Estimated by a model fitted to DFT

- YGe(001) grown on Hf2Ge(101): ML-predicted r2SCAN+rVV10 work of separation 2.3 J m-2
- InBi(001) grown on SiO2(001) [I-42d]: ML-predicted r2SCAN+rVV10 (remark: this method failed a lab check: work of separation) work of separation 1 J m-2
- tetragonal PbTiO3(100) grown on ThOS(001): ML-predicted r2SCAN+rVV10 work of separation 1 J m-2
- MgF2(101) grown on SrMg2N2(10-11): ML-predicted r2SCAN+rVV10 work of separation 0.9 J m-2